Machine-learning estimates, not calculations

Mo₃B₂(110) (P4/mbm) grown on V₈N(110) (P4₂/mnm) by ML-predicted r2SCAN+rVV10 → work of separation 6.28 J/m²
ScTe(101̄3) (P6₃/mmc) grown on Li(110) (Im3̄m) by ML-predicted r2SCAN+rVV10 → work of separation 1.02 J/m²
Pnma PdSi(101) on F-43m BeTe(111)B by ML-predicted r2SCAN+rVV10 (remark: this method failed a lab check: work of separation) → work of separation 1.2 J/m²
NiB(010) (Cmcm) grown on PrHg(110) (Pm3̄m) by ML-predicted r2SCAN+rVV10 → work of separation 2.38 J/m²
Pnma PdGe(011) on Pm-3n V3Sn(111) by ML-predicted r2SCAN+rVV10 → work of separation 3.55 J/m²
Cs₂TeBr₆(111) (Fm3̄m) grown on CaI₂(0001) (P3̄m1) by ML-predicted r2SCAN+rVV10 → work of separation 0.17 J/m²
Li(110) (Im3̄m) grown on ScS(100) (Fm3̄m) by ML-predicted r2SCAN+rVV10 → work of separation 0.75 J/m²
Be(0001) (P6₃/mmc) grown on SrO₂(001) (I4/mmm) by ML-predicted r2SCAN+rVV10 (remark: this method failed a lab check: work of separation) → work of separation 1.81 J/m²